ML estimates for materials that may not exist (not calculations)

Cs$_{5}$K$_{2}$Rb$_{3}$Gd$_{5}$Lu$_{5}$O$_{20}$ [R3, No. 146] by ML-HSE06 hybrid DFT -> high-frequency dielectric constant 3.43
SrBe$_{5}$N$_{4}$ [I$\bar{4}$, No. 82] by ML-r2SCAN meta-GGA -> r2SCAN electronic dielectric constant 4.85
Rb$_{2}$K$_{12}$Se$_{7}$ [P$\bar{6}$, No. 174] by ML-r2SCAN meta-GGA -> high-frequency dielectric constant 3.41
K3GdBr6 [C2] by ML-r²SCAN and r²SCAN+rVV10 -> high-frequency dielectric constant 2.64
K$_{5}$Cl$_{4}$F [I4/mmm, No. 139] by ML-HSE06 hybrid DFT -> high-frequency dielectric constant 2.18
FrK$_{7}$Rb$_{2}$Hg$_{7}$Br$_{24}$ [P2$_{1}$/m, No. 11] by ML-r2SCAN meta-GGA -> high-frequency dielectric constant 3.26
SrTi$_{3}$NiO$_{8}$ [P$\bar{1}$, No. 2] by ML-r2SCAN meta-GGA -> high-frequency dielectric constant 4.79
Rb2Ag2NpSe4 [C2/m] by ML-r2SCAN meta-GGA -> r2SCAN electronic dielectric constant 6.26
Mg10Ni3O16 [C2/m] by ML-HSE06 hybrid DFT -> high-frequency dielectric constant 4.28
PrCOF$_{5}$ [C2, No. 5] by ML-HSE06 hybrid DFT -> high-frequency dielectric constant 2.18
LaBiPdS$_{5}$ [Pca2$_{1}$, No. 29] by ML-r2SCAN meta-GGA -> high-frequency dielectric constant 12.7
Mg5SSe4 [P3m1] by ML-r2SCAN meta-GGA -> r2SCAN electronic dielectric constant 4.14
CrO$_{3}$ [P3$_{1}$21, No. 152] by ML-r²SCAN+U -> high-frequency dielectric constant 3.91
V$_{2}$O$_{2}$BrCl [Pmm2, No. 25] by ML-HSE06 hybrid DFT -> high-frequency dielectric constant 4.10
P2Pb3Se2S4 [R-3m] by ML-HSE06 hybrid DFT -> high-frequency dielectric constant 11.3
Yb$_{6}$Th$_{3}$Hg$_{2}$W$_{2}$O$_{23}$ [C2/c, No. 15] by ML-HSE06 hybrid DFT -> high-frequency dielectric constant 4.34
CoPtSbO$_{6}$ [P4$_{2}$nm, No. 102] by ML-HSE06 hybrid DFT -> high-frequency dielectric constant 6.45
RbNiCl$_{3}$ [P6$_{3}$cm, No. 185] by ML-r²SCAN+U and HSE06 -> high-frequency dielectric constant 2.89
La$_{4}$In$_{2}$S$_{9}$ [Pnma, No. 62] by ML-HSE06 hybrid DFT -> high-frequency dielectric constant 6.69
BiGaO$_{3}$ [P4mm, No. 99] by ML-r2SCAN meta-GGA -> r2SCAN electronic dielectric constant 5.30
Zn$_{3}$V$_{2}$Si$_{4}$O$_{14}$ [C2/c, No. 15] by ML-r²SCAN+U and HSE06 -> high-frequency dielectric constant 3.15
Nb(O$_{2}$)(P$_{2}$O$_{6}$) [Cmce, No. 64] by ML-HSE06 hybrid DFT -> high-frequency dielectric constant 3.18
Al$_{8}$Ag$_{2}$As$_{4}$S$_{7}$ [Cmm2, No. 35] by ML-r2SCAN meta-GGA -> r2SCAN electronic dielectric constant 5.98
Nd2W3O12 [C2/c] by ML-r2SCAN meta-GGA -> r2SCAN electronic dielectric constant 3.73
O$_{2}$TeBrKF$_{4}$ [P$\bar{1}$, No. 2] by ML-r2SCAN meta-GGA -> r2SCAN electronic dielectric constant 2.44
CaSe$_{2}$ [C2/c, No. 15] by ML-r²SCAN and r²SCAN+rVV10 -> high-frequency dielectric constant 9.1
Rb2CdH4 [Pnma] by ML-HSE06 hybrid DFT -> high-frequency dielectric constant 2.89
MgGa$_{2}$SiAs$_{4}$ [I$\bar{4}$2m, No. 121] by ML-r2SCAN meta-GGA -> high-frequency dielectric constant 10.2
BaThCoBO$_{6}$ [P$\bar{1}$, No. 2] by ML-r2SCAN meta-GGA -> high-frequency dielectric constant 5.09
Al$_{3}$Ga$_{4}$SF$_{19}$ [P2/m, No. 10] by ML-r²SCAN and HSE06 -> high-frequency dielectric constant 2.17
Ca$_{4}$OSe$_{3}$ [P4mm, No. 99] by ML-r2SCAN meta-GGA -> r2SCAN electronic dielectric constant 4.72
Ba2Sr3B10O20 [Fmm2] by ML-r2SCAN meta-GGA -> high-frequency dielectric constant 2.73